Estimated by a model fitted to DFT

At the ML-predicted r2SCAN+rVV10 level, Cd(0001) [P63/mmc] covered by Sn(100) [I41/amd] shows a work of separation W_sep of 0.91 J m-2.
According to ML-predicted r2SCAN+rVV10, Sb2S3(101) [Pnma] covered by Rh2P(100) [Fm-3m] (remark: this method failed a lab check: work of separation) has a work of separation W_sep of 2.9 J m-2.
At the ML-predicted r2SCAN+rVV10 level, Ge2As2Te5(0001) [P-3m1] covered by Ba2Nb5O9(001) [P4/mmm] (remark: this method failed a lab check: work of separation) shows a work of separation W_sep of 0.93 J m-2.
According to ML-predicted r2SCAN+rVV10, ThO2(110) [Fm-3m] covered by Al2O3(100) [C2/m] has a work of separation W_sep of 1.2 J m-2.
At the ML-predicted r2SCAN+rVV10 level, TaO2(110) [P42/mnm] covered by HoS(100) [Fm-3m] shows a work of separation W_sep of 1.69 J m-2.
According to ML-predicted r2SCAN+rVV10, I4/m Zr5Te4(110) on Pnma Sb2S3(101) (remark: this method failed a lab check: work of separation) has a work of separation W_sep of 0.88 J m-2.
According to ML-predicted r2SCAN+rVV10, BN(0001) [P63/mmc] covered by YF3(010) [Pnma] has a work of separation W_sep of 0.27 J m-2.
At the ML-predicted r2SCAN+rVV10 level, ScS(100) [Fm-3m] covered by W5Si3(110) [I4/mcm] shows a work of separation W_sep of 1.81 J m-2.
According to ML-predicted r2SCAN+rVV10, ZnIn2Se4(100) [I-4] covered by InP(100) [F-43m] has a work of separation W_sep of 2.43 J m-2.
According to ML-predicted r2SCAN+rVV10, PbTiO3(210) [P4mm] covered by CuCrO2(1-102) [R-3m] has a work of separation W_sep of 1.36 J m-2.
At the ML-predicted r2SCAN+rVV10 level, Fm-3m K2Se(110) on R-3 BiI3(01-12) shows a work of separation W_sep of 0.62 J m-2.
According to ML-predicted r2SCAN+rVV10, Li(110) [Im-3m] covered by FeCo(110) [Pm-3m] has a work of separation W_sep of 2.14 J m-2.